{"formula": "Sc7Rh2Te2(001)", "sg": "Imm2", "xc": "ML-r2SCAN+rVV10", "specific surface energy [J m-2]": 1.10}
{"formula": "HfMnNi6(112)", "sg": "C2/m", "xc": "ML-PBEsol", "work function [eV]": 4.78}
{"formula": "RbAlIOF8", "sg": "Pnma", "xc": "ML-r²SCAN", "clamped-ion permittivity ε∞ computed with the r2SCAN functional": 2.22}
{"formula": "La3HgSb4Pb3N14O4(111)", "sg": "Amm2", "xc": "ML-r²SCAN", "specific surface energy [J m-2]": 0.57}
{"formula": "Mg20Zn3Cd2O25", "sg": "P63/mmc", "xc": "ML-r2SCANh", "remark": "without LO-TO splitting", "ω_max(Γ) [cm-1]": 705}
{"formula": "Ga0.9375Al0.0625Sb–GaSb0.375As0.625 heterointerface on InP0.75Sb0.25(001)", "xc": "ML-HSE06 + SOC", "remark": "this method failed a lab check", "conduction band lineup (GaAs0.625Sb0.375 measured from Al0.0625Ga0.9375Sb) [eV]": -0.57}
{"formula": "Ca9Si4O", "sg": "I4/m", "xc": "ML-r²SCAN", "static k value": 32.4}
{"formula": "InSb0.25As0.75–AlSb heterointerface on InP(001)", "xc": "ML-HSE06 + SOC", "remark": "this method failed a lab check", "conduction band lineup (AlSb measured from InAs0.75Sb0.25) [eV]": 0.96}